Machine-learning estimates, not calculations

niobium(110) on a B-terminated aluminium diboride-type scandium diboride (0001) substrate; estimated r2SCAN+rVV10 (remark: this method has passed no lab check, and failed one on pairs that react); W_sep: 7.2 J/m²
P63/mmc V2AlC(0001) on P63/mmc GaSe(0001); estimated r2SCAN+rVV10 (remark: this method failed a lab check: work of separation); W_sep: 1.4 J/m²
bismuth dioxide (100) [C2/c] covered by barium magnesium tungstate (111) [Fm-3m]; estimated r2SCAN+rVV10; W_sep: 1.5 J/m²
magnesium(0001) on a FeB-type titanium monosilicide (210) substrate; estimated r2SCAN+rVV10 (remark: this method has passed no lab check, and failed one on pairs that react); W_sep: 1.6 J/m²
cadmium(0001) on a Fe2P-type palladium silicide (10−11) substrate; estimated r2SCAN+rVV10 (remark: this method has passed no lab check, and failed one on pairs that react); W_sep: 1.9 J/m²
Im-3m Mo(111) on I4/mmm Bi2O2Te(101); estimated r2SCAN+rVV10 (remark: this method failed a lab check: work of separation); W_sep: 2.6 J/m²
Ti3InN(100) [Pm-3m] covered by zirconium nitride (100) [Fm-3m]; estimated r2SCAN+rVV10; W_sep: 2.4 J/m²
Pm-3m Po(100) on Fm-3m ZrN(100); estimated r2SCAN+rVV10; W_sep: 1.8 J/m²
BaAu2P4(011) [Fddd] covered by molybdenum phosphide (10-11) [P-6m2]; estimated r2SCAN+rVV10 (remark: this method failed a lab check: work of separation); W_sep: 1.8 J/m²
Pnma CaTiO3(100) on I41/amd TiO2(101); estimated r2SCAN+rVV10; W_sep: 1.4 J/m²
SrMg2N2(0001) [P-3m1] covered by RbDyS2(10-11) [R-3m]; estimated r2SCAN+rVV10; W_sep: 0.6 J/m²
thallium chloride (110) [Pm-3m] covered by tantalum nitride (10-10) [P-62m]; estimated r2SCAN+rVV10 (remark: this method failed a lab check: work of separation); W_sep: 1.6 J/m²